compound, symmetry, functional, remark, result
amorphous Ge62H15N23 (mass density 2.310 g cm⁻³), -, ML-r²SCAN+rVV10, a learned potential made the glass, energy of formation 0.0 eV atom⁻¹
rubidium cerium bismuth sulfide Rb3CeBi3S8, R-3m, ML-r²SCAN+rVV10, -, CBM effective mass 31 m₀
In0.9375Al0.0625Sb/InSb on MgTe(110), -, ML-HSE06 + spin-orbit coupling, this method failed a lab check, barrier height for holes going from the first layer to the second layer 0.0 eV
zinc gallium sulfide Zn3Ga2S6, R3, ML-r²SCAN+rVV10, -, elastic shear modulus 31 GPa
Zr4TaFePd2 intermetallic, P4/mmm, ML-GGA-PBEsol, -, electron-phonon resistivity at 300 K 38 uOhm cm
TaCuGa2 intermetallic, P4/mmm, ML-r²SCAN, -, Drude plasma frequency 5.4 eV
Pt3Ag2Sn intermetallic, Cmmm, ML-r²SCAN, -, Drude plasma frequency 5.9 eV
amorphous Ba48Si14Te6Se32 (at.%), -, ML-r²SCAN, a learned potential made the glass, ε_s 16
Sc8Si11, Imm2, ML-r²SCAN, -, elastic shear modulus 68 GPa
amorphous In91La9 oxide, -, ML-r²SCAN+rVV10, a learned potential made the glass, modulus of elasticity 104 GPa
SrMg2Pt intermetallic, Cmcm, ML-r²SCAN, -, estimated energy band gap 0.0 eV
YNi4Cu intermetallic, Pmmm, ML-r²SCAN, -, K_0 156 GPa